{"compound": "BaGeO₃/GaN stack", "method": "ML-r²SCAN with hybrid band edges", "remark": "a learned potential made the glass; this method failed a lab check", "conduction band step from GaN to BaGeO₃ [eV]": 1.32}
{"compound": "a-Te₀.₄₈Y₀.₂₅Si₀.₁₉B₀.₀₈O₁.₈₃₅", "method": "ML-r²SCAN with HSE06's shift", "remark": "a learned potential made the glass; this method failed a lab check", "estimated band gap energy by the Tauc method [eV]": 3.95}
{"compound": "TbPuH2Br2O", "space_group": "C2/c", "method": "ML-r²SCAN+rVV10", "r2SCAN-BTE orientationally averaged lattice thermal conductivity at room temperature in the isotopically pure limit [W/m·K]": 3.03}
{"compound": "KAlO2", "space_group": "R-3m", "system": "(0001) surface", "method": "ML-r²SCAN+rVV10", "ionization potential [eV]": 1.94}
{"compound": "a-Nb₀.₅₉In₀.₄₁O₂.₀₉", "method": "ML-r²SCAN with HSE06's shift", "remark": "a learned potential made the glass; this method failed a lab check", "estimated band gap energy by the Tauc method [eV]": 4.09}
{"compound": "InAs/Hg0.1875Zn0.8125Te on AlSb(001)", "method": "ML-HSE06 with spin–orbit coupling", "remark": "this method failed a lab check", "valence band step from Hg₀.₁₈₇₅Zn₀.₈₁₂₅Te to InAs [eV]": 0.00}
{"compound": "interface of In₀.₀₆₂₅Ga₀.₉₃₇₅As₀.₆₈₇₅Sb₀.₃₁₂₅ with GaP, coherently strained to (110)-oriented Ge", "method": "ML-HSE06 with spin–orbit coupling", "remark": "this method failed a lab check", "valence band step from GaP to In₀.₀₆₂₅Ga₀.₉₃₇₅As₀.₆₈₇₅Sb₀.₃₁₂₅ [eV]": 0.87}
{"compound": "Zr4Sc", "space_group": "I4/m", "system": "(120) surface", "method": "ML-r²SCAN", "electron work function [eV]": 3.49}
{"compound": "ZnNiSn", "space_group": "I4mm", "method": "ML-r²SCAN", "ωp [eV]": 6.68}
{"compound": "As (0001)/1L HfS₂ contact", "method": "ML-r²SCAN+rVV10 with HSE06 band edges", "remark": "this method failed a lab check", "φBn [eV]": 0.24}
{"compound": "Zr2PBrO5F6", "space_group": "I41md", "method": "ML-HSE06", "estimated electronic band gap [eV]": 4.50}
{"compound": "(221)-oriented La₄Sn₂C surface", "space_group": "Cmmm", "method": "ML-r²SCAN", "E_surf [J m-2]": 0.78}
{"compound": "CrSiSbO6", "space_group": "P42nm", "system": "(110) surface", "method": "ML-r²SCAN+U", "ionization potential [eV]": 6.88}
{"compound": "(100)-oriented La₂CuSbS₄ surface", "space_group": "I4̄m2", "method": "ML-r²SCAN", "E_surf [J m-2]": 0.51}
{"compound": "CaAl2S4", "space_group": "Fddd", "system": "P on S's site", "method": "ML-r²SCAN+rVV10 with HSE06 band edges", "remark": "further charges may be stable", "acceptor level (0/-1) above Ev [eV]": 1.81}
{"compound": "Ge₂Sb", "space_group": "C2/m", "method": "ML-HSE06", "clamped-ion dielectric permittivity ε(∞)": 15.2}